Output of a DFT surrogate (not first-principles results)

When amorphous Ti<sub>15.2</sub>Li<sub>12.1</sub>Al<sub>8.7</sub>Sr<sub>7.4</sub>O<sub>56.7</sub> is calculated with ML-r2SCAN with HSE06's shift (remark: a learned potential made the glass; this method failed a lab check), the estimated Tauc bandgap E<sub>g</sub> is 4.65 eV.

When the (100) surface of CuMnGaSe<sub>3</sub> (Cm) (from the bulk band edges) is calculated with ML-r2SCAN+rVV10, the valence band maximum below the vacuum level is 5.29 eV.

We ran ML-r2SCAN, quasi-harmonic to first order on ZrPt<sub>2</sub>C<sub>2</sub>O<sub>10</sub> (P31c) and found that its average linear CTE at 300 K (r2SCAN) is 3.6 ppm/°C.

When ordered Mg<sub>0.5</sub>Zn<sub>0.5</sub>Se (Pmc2<sub>1</sub>) is calculated with ML-r²SCAN, the hole effective mass m<sub>h</sub>* is 1.10 mₑ.

When the (010) surface of YSc<sub>5</sub>Ga<sub>6</sub> (Immm) is calculated with an ML model of the study of adsorption in HSE06 (starting from r2SCAN's structures), the DFT-HSE06 adsorption energy of atomic hydrogen is -0.76 eV.

We ran ML-r²SCAN on BiCaF<sub>5</sub> (Amm2) and found that its hole effective mass m<sub>h</sub>* is 2.58 mₑ.

When LaIn<sub>0.75</sub>Sc<sub>0.25</sub>O<sub>3</sub>/KNb<sub>0.5</sub>Ta<sub>0.5</sub>O<sub>3</sub> grown on Ba<sub>0.5</sub>Pb<sub>0.5</sub>TiO<sub>3</sub>(001) is calculated with an ML model of a dielectric-dependent hybrid + spin-orbit coupling (remark: this method failed a lab check), the conduction band discontinuity ΔE<sub>c</sub> (positive if higher in KTa<sub>0.5</sub>Nb<sub>0.5</sub>O<sub>3</sub>) is -2.48 eV.

We ran an ML model of the study of a defect (r2SCAN+rVV10, against HSE06's band edges) on Bi on Te's site in K3AgTe2 (Ibam) (remark: further charges may be stable) and found that its defect formation energy at mid-gap under the most favorable growth conditions is 1.56 eV.